* monoclinic BaCa3Hg8Te12 (space group C2/m): ML-r2SCAN vibrational Helmholtz energy A_vib at 600 K -278 meV/atom
* hexagonal Sc3AlVS7 (space group P6_3): ML-r2SCAN vibrational Helmholtz energy A_vib at 600 K -97 meV/atom